{"compound": "amorphous Sb43Ge36In21 oxide", "method": "ML-r2SCAN", "remark": "a learned potential made the glass", "total dielectric constant (electronic + ionic)": 12.3}
{"compound": "P6_3/mmc Re(0001) on top of P6_3/mmc CuS(0001)", "method": "ML-r2SCAN+rVV10", "remark": "this method failed a lab check", "ideal work of separation (W_sep) [J/m²]": 3.17}
{"compound": "orthorhombic Ga3InPd", "space_group": "No. 39", "method": "ML-r2SCAN", "intraband plasma frequency [eV]": 5.96}
{"compound": "Nb7Mn6", "space_group": "R-3m", "system": "Mn migration by the vacancy mechanism, path: the easiest", "method": "ML-r2SCAN on a learned potential's paths", "migration barrier Em [eV]": 1.30}
{"compound": "orthorhombic CuInS2SeSn", "space_group": "No. 63", "method": "ML-r2SCAN", "electron effective mass [m0]": 0.43}
{"compound": "Pnma Ca2Sn(100)/Fm-3m NaCl(100) interface", "method": "ML-r2SCAN+rVV10 with HSE06 band edges", "band offset VBM(Ca2Sn) − VBM(NaCl) [eV]": 5.74}
{"compound": "Sc(10-10)/monolayer antimonene", "method": "ML-r2SCAN+rVV10", "unrelaxed work of separation W_sep [J/m²]": 5.47}
{"compound": "CuAu(101) deposited on Ni2B(112)", "method": "ML-r2SCAN+rVV10", "remark": "this method failed a lab check", "separation work [J/m²]": 3.12}
{"compound": "AuIn2(111)/monolayer InSe", "method": "ML-r2SCAN+rVV10 with HSE06 band edges", "remark": "this method failed a lab check", "barrier height ΦBn [eV]": 0.20}
{"compound": "amorphous As9Ge12S75Te4", "method": "ML-r2SCAN+rVV10", "remark": "a learned potential made the glass", "E_form [eV/atom]": -0.07}
{"compound": "Pd3Os on amorphous HfSiO4", "method": "ML-r2SCAN", "remark": "a learned potential made the glass", "unrelaxed work of separation [J/m²]": 0.64}
{"compound": "(10-13) hexagonal Ge6SrY2 surface", "space_group": "No. 191", "method": "ML-r2SCAN", "surface energy σ [J/m²]": 0.50}
{"compound": "(111) orthorhombic FHfLaO3 surface", "space_group": "No. 43", "method": "ML-r2SCAN+rVV10", "ionization potential (IP) [eV]": 6.05}
{"compound": "(001) tetragonal Ba3Hf3Sb4SrZr surface", "space_group": "No. 129", "method": "ML-r2SCAN", "electron work function [eV]": 1.96}
{"compound": "Y4MnTe7", "space_group": "Cm", "system": "Mn vacancy", "method": "ML-r2SCAN with HSE06 band edges", "remark": "further charges may be stable", "(−1/0) charge transition level above the VBM [eV]": 0.10}
{"compound": "hexagonal AsTe3Zr3", "space_group": "No. 176", "method": "ML-PBEsol + SOC", "resistivity ρ at 300 K [micro-ohm cm]": 84}